Take the ML-estimated enthalpy of formation of RhAs4 to be -0.44 eV/atom.